Estimates, from a fitted model

Columns: ML-estimated band gap [electron volts]; ML-estimated heat of formation [eV/atom]; ML-estimated hardness [GPa]
Lu2Te2.76Se0.24, 1.0 -1.5 2.2
InSnBO4, 3.2 -2.0 5.3
Rb2SnGeBr6, 2.1 -1.3 0.77
Na2Co1.94B12Pd0.06O21, 3.2 -2.5 9
SnZn8MgRb2P8, 1.3 -0.47 3.9
Eu2SBr2, 2.4 -2.4 1.4
Sn0.9B4Ir0.1O7, 4.7 -2.4 12
ReH8Cl6N2, 2.1 -0.68 1.1